Machine-learning estimates, not calculations

| crystal | case | theory | remark | (+2/+3) defect level below the bottom of the conduction band [eV] |
|---|---|---|---|---|
| 4H-SiC | complex formed by a Cl dopant on a Si site and a S dopant on a C site | ML-estimated hybrid DFT (HSE06) | shallow levels aren't counted | 2.22 |